Estimated by a model fitted to DFT

4H-SiC, Al occupying one Si site next to a single Pt atom replacing Si by surrogate HSE06 => stabilization energy of the pair in Al_Si(0) + Pt_Si(+1) → Al_Si–Pt_Si(+1) 0.67 eV
HfZrO4 (Pc), complex of P on the O site and substitutional Si on the Hf sublattice, an ordered alloy by ML-estimated HSE06 => binding energy for all-neutral constituents 1.65 eV
wurtzite GaN, missing gallium atom beside hafnium in place of one gallium atom by ML-estimated HSE06 => binding energy (positive if they attract) (between neutral defects) 2.82 eV
HfSiO4 (I41/amd), Ga replacing a Hf atom beside a F_O substitution by ML-estimated HSE06 => binding energy (positive if they attract) (F_O(+1) + Ga_Hf(0) → F_O–Ga_Hf(+1)) 0.49 eV
diamond cubic Si, potassium substituting for silicon paired with an O_i interstitial by ML-predicted HSE06 => binding energy (positive if they attract) (between neutral defects) 1.09 eV
zinc-blende SiGe, Bi on Ge's site next to Se on Ge's site, an ordered alloy by surrogate HSE06 => binding energy (attraction positive) for Bi_Ge(+1) + Se_Ge(+2) → Bi_Ge–Se_Ge(+3) -0.5 eV
monoclinic Ga2O3, complex of Mn on the Ga site and interstitial Ni by ML-predicted HSE06 => binding energy (Fermi level at the host's own trapped hole's level) -1.05 eV
zinc-blende ZnS, single Be atom replacing Zn in the first coordination shell of the Ag-on-Zn substitution by surrogate HSE06 => binding energy (positive if they attract) (Fermi level at the valence band's top) 0.27 eV
baddeleyite-type HfO2, complex of Ag at a Hf site and an Al_Hf substitution by ML-estimated HSE06 => pair binding energy (Ag_Hf(-2) + Al_Hf(-1) → Ag_Hf–Al_Hf(-3)) 0.35 eV
β-Si3N4 (P63/m), Nb on Si's site next to interstitial H by ML-estimated HSE06 => binding energy associated with Nb_Si(+1) + H_i(+1) → Nb_Si–H_i(+2) -0.48 eV
bixbyite In2O3, complex of substitutional La on the In site and La occupying one In site at nearest-neighbour separation by estimated HSE06 => complex binding energy, La_In(0) + La_In(0) → La_In–La_In(0) 0.03 eV
corundum (Al2O3), complex of a Ba_Al substitution and an extra, interstitial H atom by surrogate HSE06 => Fermi-level-dependent binding energy at the valence band's top 0.18 eV
diamond, gallium atom occupying a carbon site paired with a magnesium atom occupying a carbon site by estimated HSE06 => fixed-charge binding energy (q = +1) 4.49 eV
monoclinic ZrO2, nearest-neighbour configuration of the Na-on-Zr substitution and Ga occupying one O site by ML-HSE06 => complex binding energy with E_F at the conduction band's bottom -0.97 eV
bixbyite Y2O3, C at an interstitial site next to an extra Co atom between lattice sites by estimated HSE06 => binding energy (positive if they attract) (C_i(+2) + Co_i(+1) → C_i–Co_i(+3)) -0.13 eV
diamond-cubic Ge (Fd-3m), As_Ge-Zn_Ge complex by ML-estimated HSE06 => binding energy in the neutral charge state 1.62 eV
cubic InP (F-43m), Li at an In site beside substitutional Li on the In sublattice by ML-estimated HSE06 => defect-pair binding energy for Li_In(-1) + Li_In(0) → Li_In–Li_In(-1) 0.76 eV
h-BN (P63/mmc), nearest-neighbor pair of substitutional P on the B sublattice and a Ca atom occupying a B site by ML-HSE06 => binding energy (positive if they attract) (Ca_B(-1) + P_B(0) → Ca_B–P_B(-1)) 1.02 eV
2H-MoS2, C substituting for Mo paired with F replacing a S atom by estimated HSE06 => binding energy for E_F pinned at the valence band's top 1.03 eV
rhombohedral LaAlO3, As_Al-Mo_Al pair by estimated HSE06 => binding energy (positive if they attract) (As_Al(0) + Mo_Al(+1) → As_Al–Mo_Al(+1)) 0.22 eV
wurtzite AlN (P63mc), beryllium at an aluminum site paired with a tungsten atom occupying an aluminum site by surrogate HSE06 => binding energy (positive if they attract) (Be_Al(-1) + W_Al(+1) → Be_Al–W_Al(0)) 0.63 eV
crystalline InGaZnO4, with Ga and Zn ordered in rows, K on Ga's site next to Sr on Ga's site by ML-predicted HSE06 => complex binding energy for total charge -1 0.68 eV
fluorite CeO2, C_i defect immediately neighbouring a single Ga atom replacing Ce by ML-HSE06 => binding energy (positive if they attract) (Ga_Ce(-1) + C_i(+4) → Ga_Ce–C_i(+3)) 2.11 eV
α-quartz SiO2, complex of B replacing a Si atom and an extra, interstitial Be atom by ML-HSE06 => neutral complex dissociation energy 4.23 eV
α-SnO (P4/nmm), Zr_Sn substitutional defect and interstitial C side by side by ML-HSE06 => binding energy in the neutral charge state 0.4 eV
ZB GaAs, Fe interstitial with an extra Ni atom between lattice sites as its nearest neighbour by estimated HSE06 => binding energy (positive if they attract) (Fe_i(+1) + Ni_i(0) → Fe_i–Ni_i(+1)) 0.22 eV
cuprite (Cu2O), Na occupying one Cu site and one H atom in an interstitial position side by side by estimated HSE06 => binding energy (positive if they attract) (Fermi level at the conduction band's bottom) 0.24 eV
fluorite CaF2, first-neighbour pair formed by Cl occupying one F site and an extra K atom between lattice sites by surrogate HSE06 => binding energy for Cl_F(0) + K_i(-1) → Cl_F–K_i(-1) 0.53 eV